# Surrogate-model predictions for known or invented materials (not first-principles results)

Compound & Space group & System & Functional & Result \\
\hline
tetragonal copper tungsten molybdenum telluride (Cu$_{8}$WMo$_{3}$Te$_{16}$) & P-4m2 & calculated at 300 K & ML-r2SCAN+rVV10 & isotopically pure lattice thermal conductivity 3.2 W/(m K) \\
rhombohedral lutetium telluride (Lu$_{2}$Te$_{3}$) & R-3m & calculated at 300 K & ML-r2SCAN & isotopically pure lattice thermal conductivity 3.5 W/(m K) \\
SrMgCdSb2 & Ibca & at 300 K & ML-r2SCAN+rVV10 & isotopically pure lattice thermal conductivity 1.17 W/(m K) \\
monoclinic strontium yttrium gallium oxide (Sr$_{6}$Y$_{2}$Ga$_{4}$O$_{15}$) & P2/c & calculated at 300 K & ML-r2SCAN & isotopically pure lattice thermal conductivity 1.29 W/(m K) \\
orthorhombic cadmium barium sulfide (Cd$_{2}$BaS$_{3}$) & Cmc2$_{1}$ & temperature: 300 & ML-r2SCAN+rVV10 & mean lattice thermal conductivity with one isotope of each element at 300 K by the Boltzmann equation in r2SCAN 1.46 W/(m K) \\
Cs2AgIn3Te6 & C2/c & - & ML-r2SCAN+rVV10 & mean lattice thermal conductivity with one isotope of each element at 300 K by the Boltzmann equation in r2SCAN 0.274 W/(m K) \\
TlCoPO4 & P21 & at 300 K & ML-r2SCAN+U & isotopically pure lattice thermal conductivity 0.69 W/(m K) \\
MgCdO2 & C2/m & - & ML-r2SCAN+rVV10 & mean lattice thermal conductivity with one isotope of each element at 300 K by the Boltzmann equation in r2SCAN 9.8 W/(m K) \\